# Values estimated by a neural network

Q: What does ML-r2SCAN+rVV10 give for amorphous In–Zn–Zr–Ga–O (18.9 at.% In, 11.5 at.% Zn, 6.2 at.% Zr, 4.5 at.% Ga and 58.9 at.% O) (remark: a learned potential made the glass)?
A: The Young's modulus (Y) is 108 GPa.